P63/mmc Nb2AlC(0001) on Pnma CaTiO3(001)
functional: ML-r²SCAN+rVV10 with HSE06 band edges
remark: this method failed a lab check
Schottky barrier Φn: 0.2 eV

HfN(100)/Ag2GeS3(100) contact
functional: ML-r²SCAN+rVV10 with HSE06 band edges
remark: this method failed a lab check
Schottky barrier Φn: 0.4 eV

SrTl(111)/BiAlO3(11-20) contact
functional: ML-r²SCAN+rVV10 with HSE06 band edges
remark: this method failed a lab check
Schottky barrier Φn: 0.6 eV

In(110)/MgV2O6(10-1) contact, coincidence cell 4
functional: ML-r²SCAN+rVV10 with HSE06 band edges
remark: this method failed a lab check
Schottky barrier Φn: 0.5 eV

Ni3Sn4(001)/Rh2O3(100) contact
functional: ML-r²SCAN+rVV10 with HSE06 band edges
remark: this method failed a lab check
Schottky barrier Φn: 1.1 eV

cubic TaN(100)/Cu2MgSiSe4(110) contact
functional: ML-r²SCAN+rVV10 with HSE06 band edges
remark: this method failed a lab check
Schottky barrier Φn: 0.5 eV

MoP(10-10)/Ba3Nb2O8(01-12) contact
functional: ML-r²SCAN+rVV10 with HSE06 band edges
remark: this method failed a lab check
Schottky barrier Φn: 2.7 eV

Hf(10-11)/InGaO3(11-20) contact
functional: ML-r²SCAN+rVV10 with HSE06 band edges
remark: this method failed a lab check
Schottky barrier Φn: -0.3 eV

RuAl(110)/SrZnF4(001) contact
functional: ML-r²SCAN+rVV10 with HSE06 band edges
remark: this method failed a lab check
Schottky barrier Φn: 2.0 eV

CuAl2(110)/tetragonal ZrO2(001) contact
functional: ML-r²SCAN+rVV10 with HSE06 band edges
remark: this method failed a lab check
Schottky barrier Φn: 0.8 eV

Cmcm HfGe2(001) on Pnma SrHfO3(001)
functional: ML-r²SCAN+rVV10 with HSE06 band edges
remark: this method failed a lab check
Schottky barrier Φn: 1.7 eV

IrSi(101)/TbN(100) contact
functional: ML-r²SCAN+rVV10 with HSE06 band edges
remark: this method failed a lab check; 4f levels left out
Schottky barrier Φn: -0.3 eV

Ta(110)/ZnGeO3(0001) contact
functional: ML-r²SCAN+rVV10 with HSE06 band edges
remark: this method failed a lab check
Schottky barrier Φn: 0.1 eV

Mo2N(101)/Ba2NF(10-14) contact
functional: ML-r²SCAN+rVV10 with HSE06 band edges
remark: this method failed a lab check
Schottky barrier Φn: 0.2 eV

Yb3Si5(10-10)/ZnSb2O6(100) contact
functional: ML-r²SCAN+rVV10 with HSE06 band edges
remark: this method failed a lab check
Schottky barrier Φn: -0.5 eV

TiSe2(0001)/BaTi2O5(10-1) contact
functional: ML-r²SCAN+rVV10 with HSE06 band edges
remark: this method failed a lab check
Schottky barrier Φn: 1.9 eV

Ag(100)/BaCl2(100) contact
functional: ML-r²SCAN+rVV10 with HSE06 band edges
remark: this method failed a lab check
Schottky barrier Φn: 2.1 eV

Fm-3m Rh(111) on Cmce BaSiN2(010)
functional: ML-r²SCAN+rVV10 with HSE06 band edges
remark: this method failed a lab check
Schottky barrier Φn: 3.7 eV

cubic La(100)/SiS2(110) contact
functional: ML-r²SCAN+rVV10 with HSE06 band edges
remark: this method failed a lab check
Schottky barrier Φn: 1.2 eV

ZrN(100)/GaAs(110) contact
functional: ML-r²SCAN+rVV10 with HSE06 band edges
remark: this method failed a lab check
Schottky barrier Φn: 1.0 eV

Hf5Te4(110)/Sr3BiN(110) contact, coincidence cell 2
functional: ML-r²SCAN+rVV10 with HSE06 band edges
remark: this method failed a lab check
Schottky barrier Φn: 0.6 eV

Zn(0001)/hexagonal MoS2(0001) contact
functional: ML-r²SCAN+rVV10 with HSE06 band edges
remark: this method failed a lab check
Schottky barrier Φn: 0.4 eV

R32 Ni3Se2(10-11) on F-43m BAs(110)
functional: ML-r²SCAN+rVV10 with HSE06 band edges
remark: this method failed a lab check
Schottky barrier Φn: 1.3 eV

NbAu2(10-10)/Bi2SiO5(110) contact
functional: ML-r²SCAN+rVV10 with HSE06 band edges
remark: this method failed a lab check
Schottky barrier Φn: 0.6 eV

bcc W(110)/InGaSb2(112) [zincblende (110)] contact
functional: ML-r²SCAN+rVV10 with HSE06 band edges
remark: this method failed a lab check
Schottky barrier Φn: -0.2 eV

TiB2(10-11)/cubic LaAlO3(110) contact
functional: ML-r²SCAN+rVV10 with HSE06 band edges
remark: this method failed a lab check
Schottky barrier Φn: 0.8 eV

ScSe(100)/InP(110) contact
functional: ML-r²SCAN+rVV10 with HSE06 band edges
remark: this method failed a lab check
Schottky barrier Φn: 0.3 eV

Pb(110)/Dy2O3(110) contact
functional: ML-r²SCAN+rVV10 with HSE06 band edges
remark: this method failed a lab check; 4f levels left out
Schottky barrier Φn: 1.9 eV

ZrSi2(001)/RbCaF3(110) contact
functional: ML-r²SCAN+rVV10 with HSE06 band edges
remark: this method failed a lab check
Schottky barrier Φn: 2.4 eV

Bi(0001)/PdF4(100) contact
functional: ML-r²SCAN+rVV10 with HSE06 band edges
remark: this method failed a lab check
Schottky barrier Φn: 0.8 eV

Pd7Se2(10-1)/MgAl2O4(100) contact
functional: ML-r²SCAN+rVV10 with HSE06 band edges
remark: this method failed a lab check
Schottky barrier Φn: 3.6 eV

RuO2(100)/Bi2Te2Se(0001) contact
functional: ML-r²SCAN+rVV10 with HSE06 band edges
remark: this method failed a lab check
Schottky barrier Φn: 0.0 eV